Compound	Symmetry	Method	Optical index n
NbTl<sub>2</sub>LiS<sub>4</sub>	No. 70	ML-HSE06	2.4
monoclinic lithium hexafluorozirconate	No. 14	ML-PBE0, of the electrons alone, at long wavelengths	1.46
LaCN<sub>2</sub>F	No. 12	ML-r2SCAN	2.0
stannite ZnAg<sub>2</sub>SiS<sub>4</sub>	-	ML-r2SCANh, of the electrons alone, at long wavelengths	2.3
HfAl<sub>6</sub>MgSr<sub>6</sub>O<sub>18</sub>	No. 148	ML-r2SCAN	1.8
CrNa<sub>2</sub>F<sub>8</sub>	No. 12	ML-HSE06	1.54
Rh<sub>4</sub>MnMgS<sub>8</sub>	No. 216	ML-HSE06	3.0
HgAl<sub>3</sub>Mg<sub>3</sub>Li<sub>3</sub>Te<sub>10</sub>	No. 33	ML-r2SCAN	2.4
Co<sub>2</sub>Mn<sub>2</sub>BaO<sub>8</sub>	No. 142	ML-r2SCAN+U and HSE06	2.4
NaIO<sub>4</sub> (sodium periodate)	No. 88	ML-r2SCAN	1.7
Al<sub>2</sub>SnS<sub>4</sub>	No. 66	ML-r2SCAN	2.6
SrMoO<sub>3</sub> (strontium molybdate(IV))	No. 20	ML-r2SCAN+U and PBEsol+U	2.9